Machine-learning estimates, not calculations

## monoclinic HfO2, Fe_Hf-Fe_Hf complex
ML-HSE06 results
remark: shallow levels aren't counted
-3/-4 level relative to the VBM: 3.88 eV

## CaF2 in Fm-3m, Y replacing a Ca atom beside Si at a Ca site
ML-estimated HSE06 results
remark: shallow levels aren't counted
E(+3/+1) − E_VBM: 6.15 eV